Neural-network predictions for materials that may not exist (not first-principles results):

[ML-r²SCAN+rVV10] C14H10CuSn4 [P2_1/c]: hole mass = 1.83 m_e
[ML-r²SCAN+rVV10] C11H17NO9Zn [P1]: hole mass = 7.9 m_e
[ML-r²SCAN+rVV10] MgCl4·3H2O [P2_1/c]: hole mass = 5.5 m_e
[ML-r²SCAN] Sb3 Se6 Y1 [Pna2_1]: hole mass = 1.22 m_e
[ML-r²SCAN+rVV10] Eu1 I6 Pb2 [R-3m]: hole mass = 23.6 m_e
[ML-r²SCAN+U] F4 Fe1 Li2 [Cmmm]: hole mass = 25.7 m_e
[ML-r²SCAN] Cd1 N4 Na2 Os1 [I-42m]: hole mass = 1.97 m_e
[ML-r²SCAN+rVV10] Cd1 La4 Te7 [Cm]: hole mass = 0.62 m_e
[ML-HSE06 with spin-orbit coupling where it matters, averaged at 300 K, over all directions] CaMgZnP2 [P2/m]: mean hole mass in HSE06 = 0.50 mₑ
[ML-r²SCAN+rVV10] C9 Cl2 Cu1 F13 N3 [P-1]: hole mass = 14.6 m_e
[ML-r²SCAN+rVV10] C2H3AgN3O4Re [P-1]: hole mass = 7.1 m_e
[ML-r²SCAN] Ca1 Mg1 O4 [P-1]: hole mass = 3.12 m_e
[ML-r²SCAN] Na2UF8 [I4/mmm]: hole mass = 7.0 m_e
[ML-r²SCAN+rVV10] Cu1 H4 N7 O3 [P-1]: hole mass = 8.3 m_e
[ML-r²SCAN] CdSc2Ge2O8 [P-3]: hole mass = 6.5 m_e
[ML-r²SCAN] As1 Br1 F6 Rb2 [C2/m]: hole mass = 11.2 m_e